{"compound": "Rb2Te2", "space_group": "P6_3/mmc", "method": "ML-r2SCAN+rVV10 shifted to the HSE06 gap", "lowest photon energy with direct absorption coefficient α_dir ≥ 10 μm⁻¹ [eV]": 2.6}
{"compound": "ZrHf2N", "space_group": "R-3m", "method": "ML-r2SCAN", "phonon contribution to the Helmholtz free energy (T = 200 K) [meV per atom]": 20}
{"compound": "C7H3Cl2TaO", "space_group": "P-1", "method": "ML-r2SCAN+rVV10 shifted to the HSE06 gap", "zero-frequency electronic refractive index": 2.0}
{"compound": "Ce3CsFr2S6", "space_group": "R-3m", "method": "ML-r2SCAN+rVV10", "μ_0M_s [T]": 0.07}